{"formula": "Pb(100)/1L arsenene", "xc": "ML-r2SCAN+rVV10 with HSE06 band edges", "remark": "this method failed a lab check", "n-type Schottky barrier height [eV]": 0.62}
{"formula": "PdBi2/1L ZrNCl", "xc": "ML-r2SCAN+rVV10 with HSE06 band edges", "remark": "this method failed a lab check", "n-type Schottky barrier height [eV]": 0.14}
{"formula": "Y(0001)/1L α-In2Se3 (tetrahedral In down)", "xc": "ML-r2SCAN+rVV10 with HSE06 band edges", "remark": "this method failed a lab check", "n-type Schottky barrier height [eV]": 0.39}
{"formula": "Au(100)/1L GeS", "xc": "ML-r2SCAN+rVV10 with HSE06 band edges", "remark": "this method failed a lab check", "n-type Schottky barrier height [eV]": 1.09}